- AgBe2GaSe4 (I-42m): ML-DFT-r2SCAN average LTC at 300 K excluding isotope scattering, from r2SCAN Boltzmann transport calculations 6 W/(m·K)
- CoAl(110) on a TiO$_2$(110) (brookite type) substrate: ML-r2SCAN+rVV10 with HSE06 band edges E$_c$ − E$_F$ at the interface 0.3 eV
- MoN(11$\bar{2}$0)/HfMo$_2$(110): ML-r2SCAN+rVV10 (remark: this method failed a lab check) interfacial work of separation 5.0 J/m^2
- BaTiO$_3$/PbHfO$_3$ interface on KTa$_{0.25}$Nb$_{0.75}$O$_3$(001): an ML model of a dielectric-dependent hybrid+SOC (remark: this method failed a lab check) valence-band edge of BaTiO$_3$ above that of PbHfO$_3$ -0.5 eV
- amorphous Si$_{33.2}$Ca$_{6.3}$O$_{36.3}$N$_{24.2}$: ML-r2SCAN+rVV10 (remark: a learned potential made the glass) energy of formation from the elements -2.2 eV per atom
- La$_{0.5}$Bi$_{0.5}$ScO$_3$/PbTiO$_3$ interface on La$_{0.5}$Bi$_{0.5}$ScO$_3$(001): an ML model of a dielectric-dependent hybrid+SOC (remark: this method failed a lab check) conduction-band edge of PbTiO$_3$ above that of La$_{0.5}$Bi$_{0.5}$ScO$_3$ -1.2 eV
- Ba$_4$LaZn$_3$In$_4$Pd$_8$(1 0 $\bar{2}$) surface (P1, No. 1): ML-DFT-r2SCAN γ$_{surf}$ 0.8 J/m^2
- V3Pd on BAs(001): ML-DFT-r2SCAN interfacial energy 0.9 J/m^2